Approximate values from a learned model for real and hypothetical materials (not calculations).

ML-r2SCAN+rVV10 run on HgIn2Te4 (#82), at 300 K finished: four-phonon scattering as a percentage of all scattering of heat-carrying phonons = 16.0
ML-r2SCAN+U+rVV10 run on Ru3Si4S12 (P3) finished: magnetic energy difference ΔE = E_other − EFM (lowest-energy other order) = -2 meV per magnetic atom
ML-DFT-r2SCAN run on Mo2CoRh8 (#12) finished: ρλ = 12.5 ×10⁻¹⁶ Ω m²
ML-DFT-r2SCAN run on YSmCo3Si2 (#8) finished: unscreened plasma energy (minimum over polarisation directions) = 1.81 eV
ML-r2SCAN+rVV10 run on Ni2In2S5 (P-3m1) finished: elastic stiffness constant C33 = 56 GPa
ML-DFT-r2SCAN run on AgTcO4 (#88), at 300 K finished: lattice thermal conductivity along the c axis = 0.77 W/mK
ML-r2SCAN+rVV10 run on Sc16Cu2Se11S5 (C2/m) finished: bulk/shear modulus ratio = 1.67
ML-DFT (LDA) run on Ta5Ni (P4/mmm) finished: DOS(EF) = 0.90 per eV per atom
ML-DFT-r2SCAN run on Zr6CuGe5 (Immm) finished: interband ε2 averaged over 800–2500 nm = 31.2
ML-r2SCAN+rVV10 and r2SCAN run on CsRb2Ge3Cl9 (#150) finished: maximum thickness-mode electromechanical coupling coefficient k_t² = 0.98 %
ML-DFT-r2SCAN run on Co2Ba3Te3 (#148) finished: elastic stiffness constant C11 = 63 GPa
ML-r2SCAN+rVV10 run on LiZnTlGeP4 (R-3m), (10-11) surface finished: direction-averaged surface stress (tensile positive) = 0.12 N/m